Surrogate-model predictions

Task: estimate the ML-predicted HSE06 result for Al on the Si sublattice immediately neighbouring substitutional In on the C site in 4H-SiC in P63mc.
Answer: complex binding energy, Al_Si(-1) + In_C(0) → Al_Si–In_C(-1) 0.27 eV

Q: What does ML-HSE06 give for P on Al's site next to interstitial Mn in α-Al2O3 (remark: shallow levels aren't counted)?
A: The ε(-3/-4) − E_V is 7.89 eV.

Task: estimate the ML-HSE06 result for interstitial C next to interstitial Li in monoclinic HfO2 (remark: shallow levels aren't counted).
Answer: E(+2/+1) − E_VBM 2.74 eV